ML estimates (not simulated directly):

Au2 Pt1 Sn1 (Amm2)
functional: ML-DFT (r2SCAN)
ε2 at 1.25 eV excluding the intraband (Drude) term: 28